In the case of BaGeOS2, the room-temperature ML-estimated refractive index is 1.96.